compound  symmetry  case  method  remark  transition level above valence band (0/-1) [eV]
SrIn2S4  #70  Mg_In  ML-r²SCAN+rVV10 with HSE06 band edges  further charges may be stable  0.70
CaSi2O5  #62  Va_Si  ML-HSE06  further charges may be stable  2.88
Ba3(BO3)Sb  #194  O_Sb  ML-DD-RSH-CAM  further charges may be stable  2.28
Ag2HgSnTe3S  #8  F_Te  ML-r²SCAN+rVV10 with HSE06 band edges  further charges may be stable  0.46
Cu2CdSnSe2S2  #5  N_Se  ML-r²SCAN with HSE06 band edges  further charges may be stable  0.11
Ba2GeO3  R-3m  N on O's site  ML-r²SCAN with HSE06 band edges  further charges may be stable  1.32
K2MgPb  #63  Va_Mg  ML-DD-RSH-CAM  further charges may be stable  0.12
BeSiAs2  #122  Be_Si  ML-r²SCAN with HSE06 band edges  further charges may be stable  0.10
GaS  #194  N_S  ML-HSE06  further charges may be stable  0.56
Hf2N2S  #164  Nb_Hf  ML-HSE06  further charges may be stable  1.89
Ca5Bi3F  #140  H_i  ML-DD-RSH-CAM  further charges may be stable  0.00
LuTaO4  #13  W_Ta  ML-r²SCAN with HSE06 band edges  further charges may be stable  4.61